amorphous silicon scandium titanium oxide (Si0.72Sc0.14Ti0.14O1.93) / ML-r²SCAN (remark: a learned potential made the glass) / estimated energy gap including band tails 3.45 eV
a-Se-Si-Ga (8 at.% Si and 8 at.% Ga, balance Se) / ML-HSE (remark: a learned potential made the glass) / estimated E_g (without band tails) 2.10 eV
amorphous strontium silicon oxide (Sr0.6Si0.4O1.4) / ML-r²SCAN (remark: a learned potential made the glass) / estimated energy gap including band tails 4.01 eV
a-Te9S / ML-r2SCAN+D3 (remark: a learned potential made the glass) / estimated E_g (without band tails) 0.85 eV